These calculated values have been blurred a little, so none is exact.

For the Al-Y pair (Al_Ge–Y_Ge) in alpha-quartz germanium dioxide (remark: Al_Ge–Y_Ge can rearrange into a lower defect), the approximate HSE06 (1-/2-) defect level above the top of the valence band is about 3.29 eV.
Property: (0/1-) defect level above the top of the valence band; system: Al-site Zn (Zn_Al) in aluminum nitride (AlN); approximate HSE06 value: about 0.61 eV.
The approximate HSE06 prediction for the (1+/0) defect level above the top of the valence band of the La-Y pair (La_Hf–Y_Hf) in HZO (HfZrO4) (Pc, an ordered alloy) (remark: the host may rearrange around La_Hf–Y_Hf(+1)) is 0.4 eV.
In the case of the Ga-Zr pair (Ga_Al–Zr_Al) in aluminum nitride (AlN), the (1+/0) defect level above the top of the valence band from approximate PBE0 is about 4.9 eV.
The short answer is that the approximate PBE0 (0/2-) defect level above the top of the valence band for Zr-site Ge (Ge_Zr) in m-zirconia is 4.31 eV.
